IIRC the ML-estimated band gap of Rb3AgMn3Se8 is around 2.15 eV.
The room-temperature ML-estimated band gap in Lu0.27Nd0.73AsO4 is 6.66 eV.
The ML-estimated fundamental gap of Cs2SnI5.17Br0.83 is 1.4 electron-volts.
Parameter used for Tl1.3Cs0.7CrO4 (space group Pnma) — ML-estimated fundamental gap: 2.37 eV
Na2Ce2Eu2Si3S13 has an ML-estimated energy gap of approximately 1.95 eV.
Worth remembering: NiCr0.15Mo0.85O4 has an ML-estimated energy gap of 0.63 eV.
Sample: Ag6Mo2BrO7F3. Known ML-estimated band-gap energy: 2.95 eV.
ML-estimated band gap E_g [CoCu2FO3] = 0.69 electron-volts